Estimates for ideal, clean interfaces

{"compound": "P6/mmm LaZn5(0001) on R-3m KPrTe2(0001)", "method": "ML-r2SCAN+rVV10", "remark": "this method failed a lab check: work of separation", "work of separation [J m-2]": 0.49}
{"compound": "HfSiO₄(101) [I4₁/amd] with a HoHg(110) [Pm3̄m] overlayer", "method": "ML-r2SCAN+rVV10", "remark": "this method failed a lab check: work of separation", "work of separation [J m-2]": 2.2}
{"compound": "KErS₂(0001) [R3̄m] with a Nb₂GaC(0001) [P6₃/mmc] overlayer", "method": "ML-r2SCAN+rVV10", "remark": "this method failed a lab check: work of separation", "work of separation [J m-2]": 0.49}
{"compound": "Mo₂N(001) [I4₁/amd] with a LaSb(100) [Fm3̄m] overlayer", "method": "ML-r2SCAN+rVV10", "work of separation [J m-2]": 1.73}
{"compound": "rock salt-type VN(110) covered by Re(0001)", "method": "ML-r2SCAN+rVV10", "remark": "this method has passed no lab check, and failed one on pairs that react", "work of separation [J m-2]": 3.94}
{"compound": "Sr₄P₂O(101) [I4/mmm] with a Li₂ZrF₆(101̄0) [P3̄1m] overlayer", "method": "ML-r2SCAN+rVV10", "work of separation [J m-2]": 0.52}
{"compound": "NbGe₂(0001) [P6₂22] with a MoP(101̄1) [P6̄m2] overlayer", "method": "ML-r2SCAN+rVV10", "work of separation [J m-2]": 3.8}
{"compound": "YMg(110) [Pm3̄m] with a CoSn₂(110) [I4/mcm] overlayer", "method": "ML-r2SCAN+rVV10", "work of separation [J m-2]": 2.15}
{"compound": "BaMg₂P₂(0001) [P3̄m1] with a TmAu(111) [Pm3̄m] overlayer", "method": "ML-r2SCAN+rVV10", "remark": "this method failed a lab check: work of separation", "work of separation [J m-2]": 1.49}
{"compound": "Ra(110) [Im3̄m] with a Nb₅Si₃(110) [I4/mcm] overlayer", "method": "ML-r2SCAN+rVV10", "work of separation [J m-2]": 1.7}
{"compound": "Fe₂O₃(011̄2) [R3̄c] with a Ga₂O₃(011̄2) [R3̄c] overlayer", "method": "ML-r2SCAN+rVV10", "work of separation [J m-2]": 3.18}
{"compound": "Ti₅Se₄(110) [I4/m] with a NbIr₃(100) [Pm3̄m] overlayer", "method": "ML-r2SCAN+rVV10", "work of separation [J m-2]": 2.65}
{"compound": "YSi₂(101̄1) [P6/mmm] with a Pd₄S(001) [P4̄2₁c] overlayer", "method": "ML-r2SCAN+rVV10", "work of separation [J m-2]": 3.74}
{"compound": "ScSe(100) [Fm3̄m] with an Ag(100) [Fm3̄m] overlayer", "method": "ML-r2SCAN+rVV10", "work of separation [J m-2]": 0.99}
{"compound": "TbHg(100) [Pm3̄m] with a ZrB₂(112̄0) [P6/mmm] overlayer", "method": "ML-r2SCAN+rVV10", "work of separation [J m-2]": 3.31}
{"compound": "Zr₃Te(100) [I4̄] with a FeB(210) [Pnma] overlayer", "method": "ML-r2SCAN+rVV10", "work of separation [J m-2]": 2.85}
{"compound": "Ca₂Ge(100) [Pnma] with a SrCaGe(100) [Pnma] overlayer", "method": "ML-r2SCAN+rVV10", "work of separation [J m-2]": 1.53}
{"compound": "Cu₂HgSiS₄(010) [Pmn2₁] with a LaCuO₂(011̄2) [R3̄m] overlayer", "method": "ML-r2SCAN+rVV10", "work of separation [J m-2]": 0.71}
{"compound": "PdSe₂(001) [Pbca] with a KNbO₃(100) [Amm2] overlayer", "method": "ML-r2SCAN+rVV10", "work of separation [J m-2]": 0.35}
{"compound": "Ge(111) [Fd3̄m] with an AgInS₂(110) [I4̄2d] overlayer", "method": "ML-r2SCAN+rVV10", "work of separation [J m-2]": 1.17}
{"compound": "Pm-3m HoTl(110) on R-3m Sb(0001)", "method": "ML-r2SCAN+rVV10", "work of separation [J m-2]": 1.17}
{"compound": "Al₂O₃(100) [C2/m] with a Xe(110) [Fm3̄m] overlayer", "method": "ML-r2SCAN+rVV10", "work of separation [J m-2]": 0.15}
{"compound": "Pnma Ir2Si(010) on P63/mmc Nb2GaC(0001)", "method": "ML-r2SCAN+rVV10", "work of separation [J m-2]": 5.83}
{"compound": "B-terminated aluminium diboride-type ScB₂(112̄1) covered by Zr(0001)", "method": "ML-r2SCAN+rVV10", "remark": "this method has passed no lab check, and failed one on pairs that react", "work of separation [J m-2]": 4.96}
{"compound": "ZrO₂(001) [P4₂/nmc] with an Ir(100) [Fm3̄m] overlayer", "method": "ML-r2SCAN+rVV10", "remark": "this method failed a lab check: work of separation", "work of separation [J m-2]": 1.79}
{"compound": "HoRh(111) [Pm3̄m] with a ScAl₃(110) [Pm3̄m] overlayer", "method": "ML-r2SCAN+rVV10", "work of separation [J m-2]": 3.53}
{"compound": "Ti₂AlN(0001) [P6₃/mmc] with a RuB₂(100) [Pmmn] overlayer", "method": "ML-r2SCAN+rVV10", "work of separation [J m-2]": 5.46}
{"compound": "Pnma Fe3C(010) on Fd-3m LiGa(111)", "method": "ML-r2SCAN+rVV10", "work of separation [J m-2]": 2.24}
{"compound": "Zr₃Si(100) [P4₂/n] with a ScGe(111) [Cmcm] overlayer", "method": "ML-r2SCAN+rVV10", "work of separation [J m-2]": 2.62}
{"compound": "ZnF₂(100) [P4₂/mnm] with a MgWO₄(010) [P2/c] overlayer", "method": "ML-r2SCAN+rVV10", "work of separation [J m-2]": 0.73}
{"compound": "Ce(111) on ScPO4(100) (zircon structure)", "method": "ML-r2SCAN+rVV10", "remark": "this method failed a lab check: a work of adhesion's change between two substrates", "work of separation [J m-2]": 1.23}
{"compound": "YVO₄(100) [I4₁/amd] with a Rb₂TeCl₆(111) [Fm3̄m] overlayer", "method": "ML-r2SCAN+rVV10", "work of separation [J m-2]": 0.52}